Estimates, from a fitted model

# ML-estimated bulk modulus K [GPa]; ML-estimated enthalpy of formation [eV/atom]; ML-estimated Young's modulus [GPa]; ML-estimated melting temperature [kelvins]
LaCoS₃ | 77 -1.50 95 1500
HNO₃ | 13.5 -0.43 20.3 290
SnBMo | 167 -0.23 250 1700
Fe₃Te₄Cl₅S₁₀ | 19.3 -0.37 28.7 630
NdFeAsO₀.₉₅F₀.₀₅ | 95 -1.94 121 1800
CaHfF6 (Fm-3m) | 43.7 -4.10 66 1500
Fe3Nd3O10Rb2 | 115 -2.64 133 1800
OsMnO₄ | 159 -1.47 164 1400